Estimated by a model fitted to DFT

Calculations on orthorhombic SrSn(010) on a tetragonal CoGa3(111) substrate with ML-r²SCAN+rVV10 yield a work of separation of 1.17 J/m².
With ML-r²SCAN+rVV10, we obtain for Pm-3n Nb3Pt(111) on P4/mmm MnPd(110) a work of separation of 3.59 J/m².
With ML-r²SCAN+rVV10, we obtain for hexagonal Ru(10-10) on a hcp Os(10-11) substrate a work of separation of 6.23 J/m².
Calculations on cubic LaRh2(111) on a tetragonal TiAl3(001) substrate with ML-r²SCAN+rVV10 yield a work of separation of 3.11 J/m².
Calculations on orthorhombic Pd3S(110) on a tetragonal CoSn2(100) substrate with ML-r²SCAN+rVV10 yield a work of separation of 2.71 J/m².
With ML-r²SCAN+rVV10, we obtain for P-6m2 MoC(10-10) on Pm-3m FeNi3(110) a work of separation of 4.43 J/m².
With ML-r²SCAN+rVV10, we obtain for cubic Co2MnGa(110) on a trigonal Se(10-10) substrate (remark: this method failed a lab check: work of separation) a work of separation of 2.04 J/m².
Calculations on fluorite-type PtIn2(111) on a cubic Si(100) substrate with ML-r²SCAN+rVV10 (remark: this method failed a lab check: work of separation) yield a work of separation of 1.77 J/m².
With ML-r²SCAN+rVV10, we obtain for trigonal Ta2C(01-11) on a TaN(11-20) [P-62m] substrate a work of separation of 3.78 J/m².
With ML-r²SCAN+rVV10, we obtain for cubic PtAl(110) on a γ′-Cu3Al(100) substrate a work of separation of 3.05 J/m².
With ML-r²SCAN+rVV10, we obtain for α-CdP2(100) on a tetragonal Ca4Sb2O(001) substrate a work of separation of 0.61 J/m².
Calculations on Ta(110) on NbB(010) (CrB structure) with ML-r²SCAN+rVV10 (remark: this method has passed no lab check, and failed one on pairs that react) yield a work of separation of 4.76 J/m².
With ML-r²SCAN+rVV10, we obtain for Fm-3m Pd(110) on Pm-3m YPt3(110) a work of separation of 3.75 J/m².
With ML-r²SCAN+rVV10, we obtain for P42/mnm V8N(100) on R3m GeTe(11-20) (remark: this method failed a lab check: work of separation) a work of separation of 2.99 J/m².
With ML-r²SCAN+rVV10, we obtain for cubic ZrN(100) on a scheelite-type ZrGeO4(001) substrate (remark: this method failed a lab check: work of separation) a work of separation of 2.01 J/m².
With ML-r²SCAN+rVV10, we obtain for cubic Fe(100) on a β-TeO3(11-20) substrate (remark: this method failed a lab check: work of separation) a work of separation of 3.84 J/m².
With ML-r²SCAN+rVV10, we obtain for D03 Fe3Al(110) on a cubic Pd3Sn(100) substrate a work of separation of 3.99 J/m².
With ML-r²SCAN+rVV10, we obtain for cubic TaIr3(100) on a rock-salt InTe(100) substrate a work of separation of 2.56 J/m².
With ML-r²SCAN+rVV10, we obtain for pyrochlore Bi2Ru2O7(111) on a C15 LuIr2(100) substrate a work of separation of 3.11 J/m².
With ML-r²SCAN+rVV10, we obtain for orthorhombic SrBi2Ta2O9(100) on an ilmenite-type CaSnO3(10-14) substrate a work of separation of 1.62 J/m².
With ML-r²SCAN+rVV10, we obtain for tetragonal CuAl2(110) on a tetragonal SrCu2O2(101) substrate (remark: this method failed a lab check: work of separation) a work of separation of 1.52 J/m².
Calculations on P-3m1 Ge2As2Te5(0001) on P2/c InTaO4(010) with ML-r²SCAN+rVV10 yield a work of separation of 0.46 J/m².
Calculations on Cmce Bi2TeO6(010) on Cmc21 Bi2SiO5(110) with ML-r²SCAN+rVV10 yield a work of separation of 0.73 J/m².
Calculations on CsCl-type NdZn(110) on a tetragonal Ta5Si3(110) substrate with ML-r²SCAN+rVV10 yield a work of separation of 3.15 J/m².
Calculations on cubic LaPb3(100) on a monoclinic Y2Si2O7(010) substrate with ML-r²SCAN+rVV10 (remark: this method failed a lab check: work of separation) yield a work of separation of 0.95 J/m².
With ML-r²SCAN+rVV10, we obtain for tetragonal Mo5Si3(100) on a β-WP2(010) substrate a work of separation of 3.55 J/m².
Calculations on rhombohedral SrSn2As2(0001) on a cubic SrO(100) substrate with ML-r²SCAN+rVV10 (remark: this method failed a lab check: work of separation) yield a work of separation of 0.41 J/m².
Calculations on cubic Co2MnGa(110) on a tetragonal CaHCl(001) substrate with ML-r²SCAN+rVV10 (remark: this method failed a lab check: work of separation) yield a work of separation of 0.41 J/m².
With ML-r²SCAN+rVV10, we obtain for tetragonal TaMoN(001) on a marcasite-type CuSe2(010) substrate a work of separation of 1.38 J/m².
With ML-r²SCAN+rVV10, we obtain for tetragonal MoO2(101) on a rhombohedral Ga2O3(0001) substrate (remark: this method failed a lab check: work of separation) a work of separation of 1.36 J/m².
With ML-r²SCAN+rVV10, we obtain for Pa-3 PdAs2(111) on Fm-3m Rh(100) a work of separation of 3.93 J/m².
Calculations on bcc Mo(100) on a tetragonal CoSn2(101) substrate with ML-r²SCAN+rVV10 yield a work of separation of 3.53 J/m².